Q: What does ML-PBEsol with spin–orbit coupling give for the tantalum tin carbide TaSn2C (Pmmm)?
A: The intrinsic resistivity at 300 K is 15.2 μΩ cm.

Q: What does ML-r²SCAN give for a (0001)-oriented surface of strontium palladium antimonide Sr2Pd6Sb (R-3m)?
A: The surface energy σ is 0.91 J m-2.

Q: What does an ML model of the study of a defect (r²SCAN, against HSE06's band edges) give for Ge on Te's site in BeTe (F-43m) (remark: further charges may be stable)?
A: The ΔH_f of the defect at E_F = E_VBM + E_g/2 in its most favorable growth limit is 2.17 eV.

Q: What does an ML model of the study of a defect (r²SCAN, against HSE06's band edges) give for Mg-site Tl in chalcopyrite MgGeAs2 (remark: further charges may be stable)?
A: The ΔH_f of the defect at E_F = E_VBM + E_g/2 in its most favorable growth limit is 0.51 eV.

Q: What does ML-r²SCAN+U give for the strontium gold vanadium fluoride SrAu2VF8 (P1)?
A: The incompressibility is 33.4 GPa.

Task: estimate the ML-r²SCAN result for Lu2O2Te (C2/c) (temperature: 300).
Answer: r2SCAN-BTE orientationally averaged lattice thermal conductivity at 300 K in the isotopically pure limit 4.4 W m⁻¹ K⁻¹

Q: What does ML-r²SCAN+rVV10 give for amorphous Al73H15O12 at 2.176 g/cm³ (remark: a learned potential made the glass)?
A: The E-modulus is 92 GPa.

Q: What does ML-r²SCAN+rVV10 give for Ni(001) on TaN-ended Ta2N(11−21) (ε-Fe2N structure) (remark: this method failed a lab check)?
A: The ideal work of separation is 4.56 J m-2.

Task: estimate the ML-r²SCAN+rVV10 with HSE06 band edges result for R-3m Sr3V2O8(0001) deposited on P4_2/mnm SnO2(100).
Answer: valence band lineup (Sr3V2O8 measured from SnO2) 2.51 eV

Task: estimate the ML-r²SCAN result for Gd2Ga36Si3Ge18 (C2).
Answer: unscreened plasma frequency 2.03 eV

Task: estimate the ML-r²SCAN result for the lanthanum chromium niobium oxide La7CrNb24O72 (P1).
Answer: effective mass of electrons 2.67 m₀

Task: estimate the ML-r²SCAN+rVV10 result for In4Ga5Ge3Sb3Te9 (P1) (temperature: 300).
Answer: r2SCAN-BTE orientationally averaged lattice thermal conductivity at 300 K in the isotopically pure limit 3.4 W m⁻¹ K⁻¹

Task: estimate the ML-r²SCAN result for PtZn7Ge8V12P4 (P1).
Answer: predicted E_gap 0.00 eV

Q: What does ML-r²SCAN give for crystalline Si3NbN4 on an a-Al2O3 substrate, with 4.5 O/nm² at the interface (remark: a learned potential made the glass)?
A: The unrelaxed work of separation is 3.86 J m-2.

Q: What does ML-GGA-PBEsol give for Ge2Po (Cmcm)?
A: The incompressibility is 34.2 GPa.

Q: What does ML-r²SCAN give for the barium ruthenium sulfide BaRuS (Pmn2_1) (remark: without LO-TO splitting)?
A: The highest phonon wavenumber at q = 0 (without LO–TO splitting) is 384 cm^-1.